Surrogate-model predictions

compound & symmetry & theory & remark & result \\
\hline
AgCaF3 & R-3c & ML-HSE06 & - & estimated VBM–CBM gap 4.36 eV \\
a-Sc0.8Tm0.2O1.09N0.27/SiGe interface & - & ML-r²SCAN with hybrid band edges & a learned potential made the glass; this method failed a lab check; 4f levels left out & conduction band discontinuity (Sc0.8Tm0.2O1.09N0.27 relative to SiGe) 1.73 eV \\
(10-1)-oriented monoclinic titanium niobium oxide TiNb2O2 surface & C2/c & an ML model of the study of adsorption in HSE06+D4 (starting from r²SCAN's structures) & - & adsorption energy of oxygen from HSE06 with the D4 dispersion correction -2.68 eV \\
monoclinic Co3Ru4 intermetallic & C2/m & ML-r2SCAN & - & ΔHf 0.19 eV/atom \\
cubic niobium rhodium boride Nb2Rh6B & Fm-3m & ML-r2SCAN & - & Drude plasma energy ħΩ_p 3.63 eV \\
monoclinic Sr3Y3Mg2ZnCo3O18 & C2 & ML-r²SCAN+U & - & bulk modulus 139 GPa \\
amorphous SiO2/HfO2 with a mixed-oxide dipole layer (75% Y, 25% B) & - & ML-r2SCAN & a learned potential made the glass; this method failed a lab check; the HfO2 is largely crystalline & Vth change -0.312 V \\
(410)-oriented orthorhombic titanium palladium silicide TiPd4Si2 surface & Pnma & ML-r2SCAN & - & H adsorption energy (r2SCAN) -0.57 eV \\